Estimates, from a fitted model

Columns: ML-estimated high-frequency dielectric constant; ML-estimated volume per atom [Å³]; ML-estimated static dielectric constant ε_s
trigonal RbCr2FeO8 (No. 164) is 4.21 16.07 9.2
TbAlS3 is 6.4 20.3 16.1
Fe0.93Cu0.07Cr2S4 is 11.7 17.77 21.1
RbHgF2 is 2.97 20.3 9.8
Ag0.9Cu0.1F is 3.25 14.79 9.4
ErScO3 is 4.15 12.17 23.4
SiV4Se8 is 12.0 20.1 13.4
YCO3 is 3.22 11.69 9.7
HoGaSiO5 is 3.32 11.53 10.9
K1.97Rb0.03Te is 3.28 45.4 5.6
Ge(Co3O5)4 is 8.4 9.25 15.7
monoclinic TlInO2 (No. 15) is 5.4 16.58 20.7
Ba2Al2Se5 is 4.94 29.1 11.2
SiV4S8 is 11.3 17.25 12.6
Cr2Ni3Mo3O12 is 5.5 10.40 11.8
Sr2CuGe2O7 is 3.02 14.81 8.8
CaMg3Ti4S12 is 9.2 19.29 45.9
NaCa2F5 is 1.97 13.50 7.4
CuGeO6Sr3 is 3.52 14.38 10.5
In3Ga3C4S2N10 is 4.09 15.63 9.5
Sr3CoScO6 is 4.19 13.41 12.8
Ni0.85V2Se3.96O0.04 is 16.8 17.82 20.0
Ba2CeP2N6 is 4.96 14.93 15.9
cubic CeFe3.84Os0.16P12 (No. 204) is 22.0 13.98 33.4
RbC3 is 2.68 21.4 5.4
LaPrSe3 is 8.2 27.3 21.1
Sn3SO6 (C2/c) is 4.04 15.12 13.2
LaPSe4 is 6.5 27.7 11.6
hexagonal SbBr5 (No. 194) is 4.43 36.9 6.1
Al2Pd2O7 is 6.9 9.63 11.4
orthorhombic Ho0.62Ca0.38CuO3 (No. 62) is 7.8 11.26 20.3
rhombohedral ZrN0.95P0.05Cl (No. 166) is 5.3 17.53 15.8